Machine-learning estimates for materials that may not exist (not calculations):

TlY(SO4)2 (P-3m1) / ML-HSE06 / ε∞ 2.51